crystal & symmetry & case & method & remark & E$_{vac}$ − E$_{VBM}$ [eV] \\
\hline
O$_6$P$_2$Zn(010) & Pbcn & from the bulk band edges & ML-HSE & - & 10.74 \\
Co$_9$In$_3$Te$_{24}$Y$_4$(100) & I$\bar{4}$ & from the bulk band edges & ML-HSE & - & 5.23 \\
HNdSe(101) & P4/nmm & from the bulk band edges & ML-HSE & 4f levels left out & 5.54 \\
HgS$_4$Se$_8$Zr$_3$(101) & P$\bar{4}$2$_1$c & from the bulk band edges & ML-r2SCAN+rVV10 & - & 5.54 \\
GaO$_3$Y(110) & Pnma & from the bulk band edges & ML-r²SCAN & - & 7.17 \\
Hf$_3$O$_{10}$Sr$_4$(105) & I4/mmm & from the bulk band edges & ML-r²SCAN & - & 4.89 \\
K2Cd3Fe8O16 & F-43m & (110) surface, from the bulk band edges & ML-HSE & - & 5.89 \\
B$_4$HgSe$_7$(100) & Pmn2$_1$ & from the bulk band edges & ML-HSE & - & 5.89 \\
Br$_6$Cs$_2$Te(112) & P4/mnc & from the bulk band edges & ML-HSE & - & 6.62 \\
CaCuSe$_3$Si(100) & P2$_1$/m & from the bulk band edges & ML-HSE & - & 5.02 \\
AsGa$_2$Se$_4$(100) & P4/nnc & from the bulk band edges & ML-HSE & - & 6.48 \\
SbBSeS3 & P21/c & (102) surface, from the bulk band edges & ML-HSE & - & 6.13 \\
Ag$_2$As$_2$CuNa$_3$(201) & C2/m & from the bulk band edges & ML-r2SCAN+rVV10 & - & 3.56 \\
BrOY(103) & P4/nmm & from the bulk band edges & ML-r²SCAN & - & 6.74 \\
Be$_3$K$_{10}$Na$_{10}$P$_{10}$Zn$_2$(100) & C2/m & from the bulk band edges & ML-HSE & - & 2.31 \\
BaTiO3 & C2221 & (010) surface, from the bulk band edges & ML-HSE & - & 5.37 \\